CrSnAsO6 (space group P42nm, tetragonal)
functional: ML-r2SCAN+U shifted to the HSE06 gap
birefringence in the long-wavelength limit: 0.121

C10H9NaF3N3O3S (space group P-1, triclinic)
functional: ML-r2SCAN+rVV10 shifted to the HSE06 gap
birefringence in the long-wavelength limit: 0.261

Na3Sr3Ca3In5Cl26 (space group P-31c, trigonal)
functional: ML-r2SCAN+rVV10 shifted to the HSE06 gap
birefringence in the long-wavelength limit: 0.0108

K2TiO3 (space group Pnma, orthorhombic)
functional: ML-r2SCAN shifted to the HSE06 gap
birefringence in the long-wavelength limit: 0.079